C23H28N2O5 (space group C2) by ML-r2SCAN+rVV10 -> conduction-band effective mass 9 m_e
C5Sc2Y2 (space group #216) by ML-r2SCAN+rVV10 -> predicted electronic band gap 0.0 eV
Au4MgPd15 (space group #123) by ML-r2SCAN meta-GGA -> rigidity modulus 47 GPa
amorphous SiO2/HfO2 with an oxide layer of 75% Ge and 25% Ag by ML-r2SCAN meta-GGA (remark: a learned potential made the glass; this method failed a lab check; the HfO2 is largely crystalline) -> ΔVth -0.49 V
amorphous Fe24B40Co36 by ML-r2SCAN meta-GGA (remark: a learned potential made the glass) -> mass density 7.4 g/cm³
Al2GeIn6S4Si3 (space group #163) by ML-r2SCAN meta-GGA -> hole effective mass 0.6 m_e
film of CoSi2(111) (Fm-3m) on MoTe2(0001) (P6_3/mmc), lattice match 2 by ML-r2SCAN+rVV10 (remark: this method failed a lab check) -> work of separation per unit area 0.5 J/m^2
Mg2Y on Si(111) by ML-r2SCAN meta-GGA -> interfacial energy -0.2 J/m^2
BaN8Si6 (space group #44), nitrogen vacancy by ML-DD-RSH-CAM (remark: further charges may be stable) -> (0/-) thermodynamic transition level above the valence band edge 4.4 eV
Al0.5625Ga0.4375Sb/In0.75Ga0.25As0.4375Sb0.5625, (001) orientation, at the in-plane lattice constant of Al0.875Ga0.125Sb by ML-HSE06+SOC (remark: this method failed a lab check) -> valence band offset Ev(first layer) − Ev(second layer) -0.1 eV
(20-1)-oriented doubly ordered perovskite NaNiO6WY surface by ML-r2SCAN+U -> IP 5.6 eV
Ga2Ge2Nb3Si4Ta (space group #1) by ML-r2SCAN meta-GGA -> room-temperature resistivity 35 uOhm cm
NbSe2(0001) (P6_3/mmc)/NdAlO3(01-12) (R-3c), lattice match 2 by ML-r2SCAN+rVV10 with HSE06 band edges (remark: this method failed a lab check; 4f levels left out) -> n-type SBH 4.0 eV
AlAsGaO (space group #160), neutral arsenic vacancy, As-rich by ML-r2SCAN+rVV10 -> energy of formation 2.5 eV
CaHfSe6Y2 (space group #5) by ML-HSE06 hybrid DFT -> predicted electronic band gap 2.1 eV
Sc2MgSn2 (space group Cmc21), (151) surface by ML-r2SCAN meta-GGA -> workfunction 3.9 eV
O31Ti16 (space group #44) by ML-r2SCAN meta-GGA -> rigidity modulus 63 GPa
La2CuAlS5 (space group Cmc21), Sr on La's site by ML-r2SCAN+rVV10 with HSE06 band edges (remark: further charges may be stable) -> (+/0) thermodynamic transition level above the valence band edge 0.1 eV
monolayer HfSe2/Ta2Se interface by ML-r2SCAN+rVV10 -> Wad (unrelaxed) 0.4 J/m^2
Ac5AlS4 (space group #87) by ML-HSE06 hybrid DFT -> predicted electronic band gap 0.0 eV
Ti3O(0001) (P-31c)/KDyS2(10-14) (R-3m) by ML-r2SCAN+rVV10 with HSE06 band edges (remark: this method failed a lab check; 4f levels left out) -> n-type SBH 0.2 eV
HgS3Se2SiZn2 (space group #1) by ML-HSE06 hybrid DFT -> heat of formation -0.7 eV per atom
monolayer SnS on NbSe2 by ML-r2SCAN+rVV10 -> Wad (unrelaxed) 0.4 J/m^2
LaGa0.75Sc0.25O3/Ba0.5Ca0.5TiO3, (001) orientation, at the in-plane lattice constant of K0.5Ag0.5TaO3 by an ML model of a dielectric-dependent hybrid+SOC (remark: this method failed a lab check) -> valence band offset Ev(first layer) − Ev(second layer) -0.2 eV